Machine-learning estimates, not calculations

IGZO (P2/m), Be_{In}–Ti_{Ga}, atomically ordered alloy by ML-HSE06 => binding energy (positive if they attract) (Be_In(0) + Ti_Ga(+1) → Be_In–Ti_Ga(+1)) 0.14 eV
zinc oxide, Hf_{Zn}–v_{Zn} by surrogate HSE06 => binding energy (positive if they attract) (Hf_Zn(+2) + v_Zn(-2) → Hf_Zn–v_Zn(0)) 2.23 eV
wurtzite AlN (P63mc), interstitial C next to interstitial N by ML-estimated HSE06 => binding energy (positive if they attract) (Fermi level at the conduction band's bottom) -0.87 eV
α-quartz silica (P3₂21), Ga_{O}–Zn_{Si} by estimated HSE06 (remark: shallow levels aren't counted) => transition level above valence band (-1/-2) 6.25 eV
α-alumina (R-3c), Ga_{Al}–In_{Al} by ML-estimated HSE06 => binding energy (positive if they attract) (Ga_Al(0) + In_Al(+1) → Ga_Al–In_Al(+1)) 0.04 eV
gallium phosphide, Beᵢ–Fᵢ by ML-predicted HSE06 => binding energy (positive if they attract) (Fermi level at the valence band's top) 0.53 eV
hexagonal lanthanum oxide (P-3m1), Ta_{La}–Kᵢ by ML-estimated HSE06 => binding energy (positive if they attract) (Ta_La(-2) + K_i(+1) → Ta_La–K_i(-1)) 0.73 eV
baddeleyite-type hafnium oxide, N_{O}–Crᵢ by surrogate HSE06 => binding energy (positive if they attract) (N_O(-1) + Cr_i(+1) → N_O–Cr_i(0)) 0.63 eV
cubic zinc sulfide, Al_{Zn}–Re_{Zn} by ML-HSE06 => binding energy (positive if they attract) (Fermi level at the conduction band's bottom) 0.54 eV
zincblende SiGe, substitutional vanadium impurity at the Si site paired with the Na interstitial, atomically ordered alloy by surrogate HSE06 => binding energy (positive if they attract) (vanadium_Si(-1) + Na_i(+1) → vanadium_Si–Na_i(0)) 0.62 eV
gallium arsenide, As_{Ga}–Sb_{Ga} by estimated HSE06 (remark: shallow levels aren't counted) => transition level above valence band (+2/+1) 1.25 eV
m-zirconia, I_{O}–Nᵢ by ML-predicted HSE06 (remark: shallow levels aren't counted) => transition level above valence band (+6/+4) 0.36 eV